A fitted model's guesses (not simulated directly)

Crystal & Space group & Method & Elastic constant (C11) [GPa] \\
\hline
Cs2Sb4O11 & C2/m, No. 12 & ML-DFT (r2SCAN) & 144 \\
InCu2Ce & Fm-3m, No. 225 & ML-DFT (r2SCAN) & 126 \\
BaIrZn3 & Imma & ML-DFT (r2SCAN) & 130 \\
Zn3Cu2Sr2 & C2/m, No. 12 & ML-DFT (r2SCAN) & 73 \\
Pt3In6Al2Ti4 & R-3m, No. 166 & ML-DFT (r2SCAN) & 186 \\
TiPO4F & C2/c, No. 15 & ML-DFT (r2SCAN) & 156 \\
Ti4Sb3O & R-3m, No. 166 & ML-DFT (r2SCAN) & 150 \\
NaH21C19N8O4 & C2/m, No. 12 & ML-r2SCAN+rVV10 & 22 \\